Rough figures, taken from calculations and perturbed at random

Compound  Symmetry  System  Method  Remark  Result
β-Si3N4  -  Sn_i migration, charge state +2  approximate DFT-r2SCAN  -  energy barrier for migration along [0 0 1] 0.14 eV
CdTe  F-43m  S migration by the interstitial mechanism, zinc-blende, charge 0  approximate DFT-r2SCAN  The final single points moved r2SCAN's barrier by +0.14 eV, so it depends on the k-points, or on which electronic state a run finds  migration barrier for 3D percolation 1 eV
cuprite Cu2O  -  Ag_i migration, charge state 0, unpaired electrons: 1  approximate DFT-r2SCAN  The search reached its limit of time before it had tried every likely hop, so a lower path is likelier than usual; The lowest form's or the saddle's largest moves, in the smaller cell and then in HSE06, add up to over 0.8 Å, so HSE06's value is less sure  migration barrier for 3D percolation 0.39 eV
θ-Al2O3  -  Ni_i migration, charge state 0  approximate DFT-HSE06  -  energy barrier for migration along [0 1 0] 0.13 eV
polar orthorhombic HfO2  -  N_i migration, charge state -3  approximate DFT-r2SCAN  r2SCAN's barrier changed by -0.35 eV from the smaller supercell to the larger, so it may not be converged in the cell's size  energy barrier for migration along [0 0 1] 0.88 eV
ZnS  F-43m  O migration by the interstitial mechanism, zinc-blende, charge -2  approximate DFT-r2SCAN  -  migration barrier for 3D percolation 1.62 eV
α-quartz SiO2  -  B_i migration, charge state -1  approximate DFT-r2SCAN  The r2SCAN search in the smaller supercell gave a path whose top lies 0.4 eV above this path's highest saddle in that same cell  migration barrier for 3D percolation 2.38 eV
MgO  Fm-3m  Zn migration by the vacancy mechanism, rock-salt, on Mg's site, paired with a vacancy of Mg, charge -2  approximate DFT-HSE06  1 of the search's elastic bands or relaxations gave no result, which could hide a lower path  migration barrier for 3D percolation 2.6 eV
TiO2  P42/mnm  In migration by the vacancy mechanism, rutile, on Ti's site, paired with a vacancy of Ti, charge -5  approximate DFT-HSE06  The guest and the vacancy have formal charges of one sign, so they may repel, and be kept together only by the definition  migration barrier for 3D percolation 2.23 eV
bixbyite In2O3  -  S_i migration, charge state +2  approximate DFT-HSE06  -  migration barrier for 3D percolation 1.28 eV